Rough figures, taken from calculations and perturbed at random.

Next is V_Zr-mediated Ga_Zr diffusion in rocksalt zirconium nitride (Fm-3m) (remark: The lowest form has the vacancy as far from the guest as the definition allows, so they may repel, and be kept together only by the definition), where approximate r2SCAN puts the top of the highest hop in which the guest moves at about 0.71 eV.
Going by approximate r2SCAN, the shift of the band offsets (In0.25Ga0.75As less GaAs) for bismuth substituted for arsenic at the interface of In0.25Ga0.75As grown on GaAs(001) (2D concentration of 1.56×10¹⁴ atoms per cm²) should be 0.00 eV.
With the approximate HSE06 functional, the binding energy (positive if they attract) (Fermi level at mid-gap) for Be on B's site next to Mg on B's site in BN (F-43m) works out to about -0.79 eV.
The approximate HSE06 functional places the top of the highest hop in which the guest moves for V_O-mediated Cl_O diffusion in bixbyite yttrium oxide (Ia-3, q = +1) (remark: At the highest saddle the closed shell isn't the lowest electronic state; If the spin changes on the way, to 2 unpaired electrons, the barrier in r2SCAN could be as low as 2.29 eV) at about 2.0 eV.
Estimated work of separation for tetragonal dimolybdenum nitride (001)/tetragonal iron trigallide (001) (remark: this method failed a lab check: work of separation) (approximate r2SCAN+rVV10): about 3.29 J/m².
Note on a complex of a F-on-O substitution and a Si-on-Hf substitution (FO–SiHf) in hafnium oxide (Pca2_1) (remark: some electrons of F_O–Si_Hf(-3) may be the host's own; some electrons of F_O–Si_Hf(-5) may be the host's own; F_O–Si_Hf(-5) may not be converged; the host may rearrange around F_O–Si_Hf(-5)): transition level above valence band (-3/-5) with approximate PBE0 is about 6.39 eV.
The valence offset (film less substrate) for hexagonal scandium oxysulfide (0001)/orthorhombic lanthanum yttrium oxide (110), according to approximate r2SCAN+rVV10 with HSE06 band edges, is about 1.64 eV.
Within approximate HSE06, the segregation energy (from the interior of GaAs) for an interstitial copper atom at the interface of Al0.5Ga0.5As grown on (001)-oriented GaAs (2D concentration of 1.56×10¹⁴ atoms per cm²) comes to -0.3 eV.
Our approximate r2SCAN with HSE06 band edges estimate of the hole barrier for ZrAl3 on SiGe(110) (remark: this method failed its lab check) is about 0.8 eV.
